All values below are estimates from a machine-learned model of what the named method would give, not calculations or measurements. Some random noise has been added.

Using ML-predicted r2SCAN, we find that the interfacial work of separation (both surfaces relaxed, impurity retained by the one that binds it more strongly) for V-ended cubic perovskite-type SrVO3(001) covered first with Cr impurities at 6.9e14 cm⁻² and then with Ag(001) (remark: not checked against measurements) is 1.4 J/m2.
Result for the Ni(111)/ZrO2(101) (tetragonal zirconia structure) stack with 1.1e15 N atoms per square centimetre between the layers (remark: not checked against measurements), ML-predicted r2SCAN level, relaxed adhesion energy (work per area to split the interface, minimized over which surface keeps the impurity): about 0.7 J/m².
Within the ML-predicted r2SCAN approximation, the film-substrate work of separation (including relaxation, with the impurity remaining on the surface where it is more stable) for the interface between Fe(110) and Sn-ended Zr2SnC(0001) (211 MAX structure) containing 5.8 atoms of F per square nanometre (remark: not checked against measurements) takes the value 1.2 J/m2.
[ML-predicted r2SCAN] The interfacial work of separation (both surfaces relaxed, impurity retained by the one that binds it more strongly) for the Ru(0001)/fluorite-type SrF2(111) interface after the addition of Ti at a coverage of 2/3 ML (remark: not checked against measurements) is 0.96 J/m².
When a film of W(110) on X2 oxyorthosilicate-type Y2SiO5(-111) with Al impurities at 7.9e14 cm⁻² at the interface (remark: this method failed a lab check: a work of adhesion's change between two substrates) is treated with ML-predicted r2SCAN+rVV10, the relaxed separation work is about 1.9 J/m².
When a film of Li(110) on α-silicon nitride-type Si3N4(0001) with Zr at a coverage of 1/3 ML at the interface (remark: not checked against measurements) is treated with ML-predicted r2SCAN, the relaxed separation work (lower of the values for leaving the impurity on the film or on the substrate) is 2.1 J/m2.
Note that the ML-predicted r2SCAN interfacial work of separation for the Au(001)/scheelite-type HfGeO4(001) interface after the addition of Ti at 7.7 atoms per nm² (remark: not checked against measurements) is about 2.2 J/m².
For the K(110)/LaAlO3(11-20) (rhombohedral perovskite structure) junction incorporating 9.9 atoms/nm² of F (remark: not checked against measurements), the ML-predicted r2SCAN relaxed separation work is 0.81 J/m2.
